{"formula": "rhombohedral Y6WO12 (10-11) with a monoclinic hafnium trisulfide (001) overlayer", "xc": "ML-r2SCAN+rVV10", "shortest distance across the interface [Å]": 2.5}
{"formula": "orthorhombic PtGeSe (010) with a pyrite-type platinum diarsenide (100) overlayer", "xc": "ML-r2SCAN+rVV10", "shortest distance across the interface [Å]": 2.4}
{"formula": "cubic germanium (100) with a hexagonal zirconium diboride (11-20) overlayer, lattice match 2", "xc": "ML-r2SCAN+rVV10", "shortest distance across the interface [Å]": 2.1}
{"formula": "I41/amd YSi2(101) on P42/mnm SnO2(110)", "xc": "ML-r2SCAN+rVV10", "shortest distance across the interface [Å]": 1.8}
{"formula": "cubic strontium fluoride (110) with a body-centered cubic niobium (110) overlayer", "xc": "ML-r2SCAN+rVV10", "shortest distance across the interface [Å]": 2.2}
{"formula": "palmierite-type strontium orthovanadate (01-12) with a 6H silicon carbide (0001)B overlayer", "xc": "ML-r2SCAN+rVV10", "shortest distance across the interface [Å]": 1.7}
{"formula": "F-43m ZnSe(111)A on C2/m As2Te3(100)", "xc": "ML-r2SCAN+rVV10", "shortest distance across the interface [Å]": 2.7}
{"formula": "orthorhombic antimony selenide (100) with a cubic erbium antimonide (100) overlayer", "xc": "ML-r2SCAN+rVV10", "shortest distance across the interface [Å]": 2.9}
{"formula": "trigonal Li2CeP2 (0001) with a fcc copper (111) overlayer", "xc": "ML-r2SCAN+rVV10", "shortest distance across the interface [Å]": 2.4}
{"formula": "rhombohedral alumina (0001) with a tetragonal titanium trialuminide (001) overlayer, lattice match 2", "xc": "ML-r2SCAN+rVV10", "shortest distance across the interface [Å]": 2.1}
{"formula": "tetragonal zinc germanium arsenide (100) with a cubic yttrium dodecaboride (100) overlayer", "xc": "ML-r2SCAN+rVV10", "shortest distance across the interface [Å]": 2.0}
{"formula": "P63/mmc BN(0001) on P6/mmm YCu5(0001)", "xc": "ML-r2SCAN+rVV10", "shortest distance across the interface [Å]": 2.6}
{"formula": "P4/nmm PbBrF(001) on P-4m2 AlInP2(100) [zincblende (110)]", "xc": "ML-r2SCAN+rVV10", "shortest distance across the interface [Å]": 2.6}
{"formula": "monoclinic Ag2SiS3 (001) with a tetragonal AlGaAs2 (100) [zincblende (110)] overlayer", "xc": "ML-r2SCAN+rVV10", "shortest distance across the interface [Å]": 2.4}
{"formula": "orthorhombic zirconium monosilicide (111) with a tetragonal NbPd3 (112) overlayer", "xc": "ML-r2SCAN+rVV10", "shortest distance across the interface [Å]": 2.4}
{"formula": "rhombohedral KPrS2 (0001) with a cubic zinc telluride (111)B overlayer", "xc": "ML-r2SCAN+rVV10", "shortest distance across the interface [Å]": 2.3}
{"formula": "P6/mmm La10Si8O3(10-10) on Pnma YCrO3(001)", "xc": "ML-r2SCAN+rVV10", "shortest distance across the interface [Å]": 2.1}
{"formula": "tetragonal Sr2ZnN2 (001) with a tantalum nitride (11-20) [P-6m2] overlayer, lattice match 3", "xc": "ML-r2SCAN+rVV10", "shortest distance across the interface [Å]": 2.0}
{"formula": "I-4 Ni3P(110) on F-43m ZnTe(110)", "xc": "ML-r2SCAN+rVV10", "shortest distance across the interface [Å]": 2.4}
{"formula": "tetragonal tin dioxide (110) with a tetragonal ditantalum boride (101) overlayer, lattice match 2", "xc": "ML-r2SCAN+rVV10", "shortest distance across the interface [Å]": 1.9}
{"formula": "monoclinic Y2MoO6 (100) with a hexagonal molybdenum diselenide (0001) overlayer", "xc": "ML-r2SCAN+rVV10", "shortest distance across the interface [Å]": 2.9}
{"formula": "α-W (110) with an orthorhombic ruthenium diphosphide (010) overlayer", "xc": "ML-r2SCAN+rVV10", "shortest distance across the interface [Å]": 2.4}
{"formula": "P6/mmm YSi2(10-11) on Pnma SnS(100)", "xc": "ML-r2SCAN+rVV10", "shortest distance across the interface [Å]": 2.9}
{"formula": "P21 Te2O5(001) on P3121 GeO2(10-10)", "xc": "ML-r2SCAN+rVV10", "shortest distance across the interface [Å]": 1.8}
{"formula": "body-centered cubic vanadium (111) with a body-centered cubic sodium (100) overlayer", "xc": "ML-r2SCAN+rVV10", "shortest distance across the interface [Å]": 3.0}
{"formula": "hexagonal Nb3Se4 (10-10) with a tetragonal NbPd3 (001) overlayer", "xc": "ML-r2SCAN+rVV10", "shortest distance across the interface [Å]": 2.5}
{"formula": "orthorhombic silver(III) oxide (010) with a D0a Cu3Al (001) overlayer", "xc": "ML-r2SCAN+rVV10", "shortest distance across the interface [Å]": 1.7}
{"formula": "R-3m PdCoO2(0001) on P2/c InTaO4(010)", "xc": "ML-r2SCAN+rVV10", "shortest distance across the interface [Å]": 2.1}
{"formula": "1:2 ordered perovskite barium magnesium niobate (11-20) with a cubic iridium (111) overlayer", "xc": "ML-r2SCAN+rVV10", "shortest distance across the interface [Å]": 2.0}
{"formula": "rhombohedral SrNiF6 (11-20) with a tetragonal HgCdTe2 (001) [zincblende (100)] overlayer", "xc": "ML-r2SCAN+rVV10", "shortest distance across the interface [Å]": 2.3}
{"formula": "C-type lutetium oxide (110) with a tetragonal niobium arsenide (103) overlayer", "xc": "ML-r2SCAN+rVV10", "shortest distance across the interface [Å]": 2.0}
{"formula": "cubic strontium oxide (100) with a monoclinic aluminum niobate (20-1) overlayer, lattice match 2", "xc": "ML-r2SCAN+rVV10", "shortest distance across the interface [Å]": 1.9}